Output of a DFT surrogate (not simulated directly):

ML-r2SCAN meta-GGA run on Sr3VSn15 (space group Fmmm), (001) surface finished: half the trace of the surface stress tensor (tensile positive) = 0.4 N/m